Predictions of a model fitted to DFT for possibly hypothetical materials.

* amorphous Si79Sr21 oxide: ML-DFT-r2SCAN (remark: a learned potential made the glass) formation energy per atom -3.00 eV atom⁻¹
* amorphous Ge34Sb11S55: ML-r2SCAN+D3 (remark: a learned potential made the glass) formation energy per atom -0.20 eV atom⁻¹
* amorphous Ti0.51Y0.49O1.755: ML-DFT-r2SCAN (remark: a learned potential made the glass) formation energy per atom -3.23 eV atom⁻¹
* amorphous Sb11Ge7Te75Se7: ML-r2SCAN+D3 (remark: a learned potential made the glass) formation energy per atom 0.05 eV atom⁻¹
* amorphous Sb74La26 oxynitride with 28% N: ML-DFT-r2SCAN (remark: a learned potential made the glass) formation energy per atom -1.73 eV atom⁻¹
* amorphous Ge16Se61S23: ML-r2SCAN+D3 (remark: a learned potential made the glass) formation energy per atom -0.06 eV atom⁻¹
* amorphous magnesium tellurium oxynitride (Te/(Mg+Te) = 0.38, N/(N+O) = 0.16): ML-DFT-r2SCAN (remark: a learned potential made the glass) formation energy per atom -1.98 eV atom⁻¹
* amorphous As33Ge8Se30Te29: ML-r2SCAN+D3 (remark: a learned potential made the glass) formation energy per atom 0.02 eV atom⁻¹
* amorphous Sc0.74Ta0.22Si0.04O1.74: ML-DFT-r2SCAN (remark: a learned potential made the glass) formation energy per atom -3.32 eV atom⁻¹
* amorphous Re70Ta18Si12 oxide: ML-DFT-r2SCAN (remark: a learned potential made the glass) formation energy per atom -2.25 eV atom⁻¹
* amorphous Cr0.15Ge0.15Si0.23Te0.47: ML-r2SCAN+D3 (remark: a learned potential made the glass) formation energy per atom -0.11 eV atom⁻¹
* amorphous Ta65Sb35 oxynitride with 24% N: ML-DFT-r2SCAN (remark: a learned potential made the glass) formation energy per atom -2.07 eV atom⁻¹
* amorphous Si0.48Ta0.2Y0.19Al0.13O1.94: ML-DFT-r2SCAN (remark: a learned potential made the glass) formation energy per atom -3.11 eV atom⁻¹
* amorphous Ge0.06Te0.14S0.8: ML-r2SCAN+D3 (remark: a learned potential made the glass) formation energy per atom 0.03 eV atom⁻¹
* amorphous Sr0.59Ge0.26Ta0.15O1.485: ML-DFT-r2SCAN (remark: a learned potential made the glass) formation energy per atom -2.90 eV atom⁻¹
* amorphous tantalum silicon oxynitride (Si/(Ta+Si) = 0.34, N/(N+O) = 0.31): ML-DFT-r2SCAN (remark: a learned potential made the glass) formation energy per atom -2.25 eV atom⁻¹
* amorphous Al42Si33Ti25 oxide: ML-DFT-r2SCAN (remark: a learned potential made the glass) formation energy per atom -3.03 eV atom⁻¹
* amorphous silicon lanthanum yttrium titanium oxynitride (La/(Si+La+Y+Ti) = 0.34, Y/(Si+La+Y+Ti) = 0.17, Ti/(Si+La+Y+Ti) = 0.11, N/(N+O) = 0.31): ML-DFT-r2SCAN (remark: a learned potential made the glass) formation energy per atom -2.77 eV atom⁻¹
* amorphous silicon lanthanum titanium oxynitride (La/(Si+La+Ti) = 0.34, Ti/(Si+La+Ti) = 0.03, N/(N+O) = 0.16): ML-DFT-r2SCAN (remark: a learned potential made the glass) formation energy per atom -2.90 eV atom⁻¹
* amorphous Ge0.34As0.17Sb0.23Te0.26: ML-r2SCAN+D3 (remark: a learned potential made the glass) formation energy per atom 0.06 eV atom⁻¹
* amorphous Ga0.42Te0.24S0.34: ML-r2SCAN+D3 (remark: a learned potential made the glass) formation energy per atom -0.52 eV atom⁻¹
* amorphous Ga0.89Ta0.11O1.61: ML-DFT-r2SCAN (remark: a learned potential made the glass) formation energy per atom -2.35 eV atom⁻¹
* amorphous Sb92Mg8 oxide: ML-DFT-r2SCAN (remark: a learned potential made the glass) formation energy per atom -1.85 eV atom⁻¹
* amorphous Ga0.27Si0.09Te0.21Se0.43: ML-r2SCAN+D3 (remark: a learned potential made the glass) formation energy per atom -0.38 eV atom⁻¹